Approximate values from a learned model for materials that may not exist (not calculations)

ML-r2SCAN+rVV10 with HSE06 band edges run on Bi₆WO₁₂ [R3̄, no. 148], N at the O position (remark: further charges may be stable) finished: (+1/0) donor level above the valence band = 0.6 eV